Estimates, from a fitted model

For each compound: ML-estimated C_11 [GPa]; ML-estimated highest Γ-point phonon frequency [cm⁻¹]
Cu8 Eu2 Ge3 150 248
Br2 F15 K3 Mn3 35 637
Al1 As1 Se4 34 374
Nb0.916B1.6Si0.4 507 789
Tm₁.₆Sr₀.₄CuO₄ 260 686
Al0.8Co6.32W0.8448Au0.0352 280 314
KCl0.4Br0.6 37 149
B1 Rh1 (Pm-3m) 410 491
Ag2 Br4 Pt1 31 223
In1 Na9 Te6 33 207
Mo3 P7 330 522
P6/mmm Al₀.₁₈₆Mn₀.₇₄₄B₂ 523 989
P3121 GaVO4 63 984
Br2 Eu1 51 146
EuHBr₀.₃Cl₀.₇ 80 749
Cr1 Sc2 110 258
Tb₀.₈V₀.₂As 160 240
Ir54 Mn23 Sn23 260 218
Nb5 P3 360 445
Gd2 Mn2 O7 320 684
Fe₀.₁₇Ni₀.₈₃ 250 297
Br14 Co1 K4 Pd2 24 261
Al1 Co1 Nd1 120 317
Rb2TiF6 45 636
Ba1 Cl2 Mo1 (R-3m) 64 272
F 6.3 1108
Pm-3n Nb₂.₉₁Mn₀.₀₉Ga 270 249
H3 Mn1 Tl1 65 1241
Pt3Al7 250 374
Er2 Hf1 O11 Ti3 290 827
Al4 Gd1 Ge2 Pd1 160 356